Rough figures, taken from calculations and perturbed at random

monoclinic HfO2, hydrogen interstitial paired with nitrogen replacing oxygen
functional: approximate HSE06
remark: the host may rearrange around N_O–H_i(+5); N_O–H_i(+5) may not be converged
E_b for N_O^•••• + H_i^• → (N_O–H_i)^••••• (positive = bound): -1.15 eV

alpha-GaN, fluorine interstitial paired with cadmium replacing gallium
functional: approximate HSE06
remark: Cd_Ga–F_i can rearrange into a lower defect; F_i can rearrange into a lower defect
E_b for Cd_Ga′ + F_i′ → (Cd_Ga–F_i)′′ (positive = bound): -0.41 eV

sapphire (Al2O3), copper interstitial paired with lanthanum replacing aluminum
functional: approximate HSE06
E_b for La_Al^× + Cu_i^• → (La_Al–Cu_i)^• (positive = bound): 0.43 eV